Surrogate-model predictions

Pnma Co2Si(001) on top of I4/mcm Ta2Si(101) by ML-predicted r²SCAN+rVV10 => work of interfacial separation 4.6 J/m^2
P63/mmc Be(10-11) on top of P63/mmc Ti2GaN(10-10) by ML-predicted r²SCAN+rVV10 => work of interfacial separation 1.9 J/m^2